Q: What does ML-r²SCAN give for Al4In8LaMn4Pd (P1)?
A: The G is 35.3 GPa.

Q: What does ML-r2SCAN+rVV10 give for beryllium arsenide (P-1)?
A: The G is 51 GPa.